Approximate values: calculated results with some random noise added.

We consider Al0.25Ga0.75As/In0.1875Al0.8125As on GaAs(001), for which the approximate HSE06 + SOC valence band step from In0.1875Al0.8125As to Al0.25Ga0.75As is 0.22 eV.
The approximate HSE06 + SOC number for the valence band step from In0.125Al0.875N to GaN of the gallium nitride/InAlN (12.5% In) interface, coherently strained to (0001)-oriented GaN (remark: this method failed a lab check: barrier for holes) is about 0.52 eV.
As for the Zn0.875Mg0.125S0.5625Te0.4375/Zn0.5625Cd0.4375S0.75Te0.25 interface, coherently strained to (001)-oriented GaAs, the valence band step from Zn0.5625Cd0.4375S0.75Te0.25 to Zn0.875Mg0.125S0.5625Te0.4375 with approximate HSE06 + SOC comes out at 0.08 eV.
Within the approximate HSE06 + SOC approximation, the valence band step from Al0.1875Ga0.8125P to AlAs0.5P0.5 for the AlAsP (50% P)/AlGaP (18.75% Al) interface, coherently strained to (001)-oriented GaP takes the value -0.13 eV.
The valence band step from MgS0.3125Se0.6875 to Zn0.1875Mg0.8125Se that approximate HSE06 + SOC assigns to the ZnMgSe (18.75% Zn)/MgSSe (68.75% Se) interface, coherently strained to (110)-oriented InP is 0.42 eV.
Note on the gallium antimonide/In0.4375Al0.5625As0.125Sb0.875 interface, coherently strained to (001)-oriented GaSb: valence band step from In0.4375Al0.5625As0.125Sb0.875 to GaSb with approximate HSE06 + SOC is about 0.6 eV.
The approximate HSE06 + SOC result for the valence band step from Cd0.9375Mg0.0625S0.9375Te0.0625 to MgS0.5625Se0.1875Te0.25 of the MgS0.5625Se0.1875Te0.25/Cd0.9375Mg0.0625S0.9375Te0.0625 interface, coherently strained to (001)-oriented InP is about 0.14 eV.
Here the valence band step from CdS to CdS0.6875Se0.3125 for CdS0.6875Se0.3125/CdS on InP(001) is given by approximate HSE06 + SOC as 0.15 eV.
Using approximate HSE06 + SOC, we find that the valence band step from Al0.125Ga0.875N to Al0.6875Ga0.3125N for the AlGaN (68.75% Al)/AlGaN (12.5% Al) interface, coherently strained to (0001)-oriented AlN (remark: this method failed a lab check: barrier for holes) is about -0.64 eV.
In the approximate HSE06 + SOC description of the AlGaP (18.75% Al)/aluminum phosphide interface, coherently strained to (001)-oriented GaP, the valence band step from AlP to Al0.1875Ga0.8125P is about 0.44 eV.
Note that the approximate HSE06 + SOC valence band step from Zn0.6875Mg0.3125Se to Ge for the germanium/ZnMgSe (68.75% Zn) interface, coherently strained to (110)-oriented GaAs is 1.74 eV.
The approximate HSE06 + SOC result for the valence band step from In0.375Al0.625As0.125Sb0.875 to In0.25Al0.4375Ga0.3125Sb of In0.25Al0.4375Ga0.3125Sb/In0.375Al0.625As0.125Sb0.875 on GaSb(001) is 0.19 eV.
For Al0.4375Ga0.5625As/AlAs0.6875P0.3125 on GaAs(001), the valence band step from AlAs0.6875P0.3125 to Al0.4375Ga0.5625As expected from approximate HSE06 + SOC is 0.6 eV.
